Neural-network predictions for known or invented materials

We ran ML-r2SCAN meta-GGA on Mg2 O7 Si2 Zn1 (space group P21) and found that its electronic contribution to the dielectric constant is 2.63.
We ran ML-HSE06 hybrid DFT on Rb1 Sb1 Sn1 Te3 (space group P21/m) and found that its predicted bandgap is 1.04 eV.
When Au and Ge on each other's sites in NiAuGe (space group P63mc) (charge: 0) is calculated with ML-r2SCAN meta-GGA, the defect formation energy E_form of a closely spaced antisite pair is 0.70 eV.
We ran ML-r2SCAN meta-GGA on the crystalline PdRu–a-Al2O3 interface (remark: a learned potential made the glass) and found that its unrelaxed work of separation is 1.20 J m⁻².